Q: What does ML-r2SCAN meta-GGA give for orthorhombic Dy4O4Se3 [Amm2]?
A: The intensity of the strongest IR band is 2140 km/mol.

Q: What does ML-r²SCAN+U and HSE06 give for rhombohedral barium indium chromium sulfide (Ba3InCrS6) [R-3c]?
A: The intensity of the strongest IR band is 1339 km/mol.

Q: What does ML-r²SCAN+U and HSE06 give for monoclinic Ba3SiV2O9 [C2]?
A: The intensity of the strongest IR band is 2088 km/mol.

Task: estimate the ML-r²SCAN+rVV10 and r²SCAN result for hexagonal rubidium selenide (Rb2Se2) [P-62m].
Answer: intensity of the strongest IR band 69 km/mol

Task: estimate the ML-r2SCAN meta-GGA result for KHF2 [I4/mcm].
Answer: intensity of the strongest IR band 3268 km/mol

Q: What does ML-r2SCAN meta-GGA give for trigonal CdBeSeS [P3m1]?
A: The intensity of the strongest IR band is 786 km/mol.

Q: What does ML-r²SCAN+rVV10 and r²SCAN give for K2Rb3Na2In3I14 [P212121]?
A: The intensity of the strongest IR band is 200 km/mol.

Q: What does ML-r²SCAN+U and HSE06 give for Co2(AsO4)Cl [P21/m]?
A: The intensity of the strongest IR band is 759 km/mol.

Task: estimate the ML-r²SCAN+rVV10 and r²SCAN result for trigonal GeTe8As4Ir [P3m1].
Answer: intensity of the strongest IR band 2906 km/mol

Q: What does ML-r2SCAN meta-GGA give for orthorhombic ScAlOSe2 [Pca2_1]?
A: The intensity of the strongest IR band is 906 km/mol.

Q: What does ML-r²SCAN+U and HSE06 give for monoclinic VSb2O5 [C2/c]?
A: The intensity of the strongest IR band is 1416 km/mol.

Q: What does ML-r²SCAN and HSE06 give for orthorhombic indium chromium tungsten oxide (In2CrWO8) [Cmmm]?
A: The intensity of the strongest IR band is 4307 km/mol.

Q: What does ML-r2SCAN meta-GGA give for triclinic barium radium calcium fluoride (BaRa7Ca2F20) [P-1]?
A: The intensity of the strongest IR band is 1088 km/mol.

Q: What does ML-r2SCAN meta-GGA give for monoclinic TlH3PO3F [P2_1/c]?
A: The intensity of the strongest IR band is 2015 km/mol.

Task: estimate the ML-r²SCAN+rVV10 and r²SCAN result for orthorhombic sodium thorium indium chloride (NaTh2In7Cl18) [Fmm2].
Answer: intensity of the strongest IR band 835 km/mol

Q: What does ML-r²SCAN+rVV10 and r²SCAN give for cubic gallium aluminum arsenide (Ga7AlAs8) [F-43m]?
A: The intensity of the strongest IR band is 1863 km/mol.

Task: estimate the ML-r2SCAN meta-GGA result for orthorhombic mercury beryllium selenide (HgBeSe2) [Pna2_1].
Answer: intensity of the strongest IR band 321 km/mol

Q: What does ML-r2SCAN meta-GGA give for monoclinic SeSAg4 [Cc]?
A: The intensity of the strongest IR band is 164 km/mol.

Task: estimate the ML-r²SCAN+U and HSE06 result for monoclinic V2SiO6 [C2].
Answer: intensity of the strongest IR band 2001 km/mol

Task: estimate the ML-r2SCAN meta-GGA result for Ra6Mg7F26 [Immm].
Answer: intensity of the strongest IR band 1118 km/mol

Q: What does ML-r2SCAN meta-GGA give for orthorhombic RbY(CO3)Br2 [C222]?
A: The intensity of the strongest IR band is 2126 km/mol.

Task: estimate the ML-r2SCAN meta-GGA result for InBi(BSe3)2 [R-3].
Answer: intensity of the strongest IR band 2142 km/mol

Q: What does ML-r2SCAN meta-GGA give for triclinic SnAlSi5O2N7 [P1]?
A: The intensity of the strongest IR band is 2432 km/mol.

Q: What does ML-r²SCAN+rVV10 and HSE06 give for monoclinic rubidium cerium hafnium sulfide (RbCeHfS4) [P2_1]?
A: The intensity of the strongest IR band is 683 km/mol.